Predictions of a model fitted to DFT for possibly hypothetical materials (not simulated directly)

[ML-r2SCAN meta-GGA] CaGa2O4 (R3m): electron effective mass including polaronic renormalisation = 0.44 m0